ML estimates for real and hypothetical materials (not calculations).

ML-r2SCAN+U gives Cu$_2$(SeO$_4$)$_3$ (R$\bar{3}$, no. 148) (remark: without LO-TO splitting) an ω$_{max}$(Γ) of 940 cm⁻¹.

ML-r2SCAN+U+rVV10 and HSE06 predicts that Rb$_2$MnCl$_6$ (Fm$\bar{3}$m, no. 225) has a clamped-ion dielectric permittivity ε(∞) of 3.39.

ML-HSE gives SBr$_2$O$_6$ (C2/c, no. 15) a clamped-ion dielectric permittivity ε(∞) of 3.36.

ML-r²SCAN predicts that a (010)-oriented BaCaPr$_2$Y$_2$O$_8$ surface (Cm, no. 8) (remark: 4f levels left out) has a VBM depth below vacuum of 4.45 eV.

ML-r²SCAN predicts that a solid solution of bromine in copper at a temperature of 500 K has a Gibbs free energy of grain boundary segregation of -1.15 eV.

an ML model of a learned potential gives amorphous Ge20Te42Se38 a dens. of 4.74 g/cm3.

ML-HSE predicts that FrNa5Fe2F14 (P-1) has a predicted band gap of 1.99 eV.

ML-DD-RSH-CAM with spin-orbit coupling gives YPu6MnTeO15 (P-1) a predicted band gap of 2.19 eV.

ML-r2SCAN with HSE06 band edges gives an Y vacancy defect in ErYAl$_2$O$_6$ (Cmcm, no. 63) (remark: further charges may be stable; 4f levels left out) a (0/-) charge transition level above the VBM of 1.05 eV.

ML-r2SCAN with HSE06 band edges predicts that Hf$_2$Si/GaAs (001) (remark: this method failed a lab check) has an electron barrier height of 0.54 eV.

ML-r²SCAN gives Y$_{10}$Ti$_2$NiAu$_2$N$_5$ (P$\bar{4}$2m, no. 111) a formation energy per atom of -1.17 eV per atom.

ML-HSE predicts that BaWNF$_5$ (P2$_1$, no. 4) has a low-frequency dielectric constant of 8.2.

ML-r2SCAN+rVV10 predicts that a-Ga$_{0.25}$Ge$_{0.14}$Si$_{0.15}$Se$_{0.46}$ (remark: a learned potential made the glass) has a formation energy per atom of -0.31 eV per atom.

ML-r2SCAN+rVV10 predicts that amorphous silicon titanium oxynitride (Ti/(Si+Ti) = 0.08, N/(N+O) = 0.3) (remark: a learned potential made the glass) has a dens. of 2.63 g/cm3.

ML-r2SCAN+rVV10 gives the (01-12) surface of HfTi3Re8Ge3Mo (P3m1) a work function φ of 4.45 eV.

ML-r²SCAN predicts that cubic RbLi7I8 (Fm-3m, #225) has a modulus of elasticity in shear of 10.2 GPa.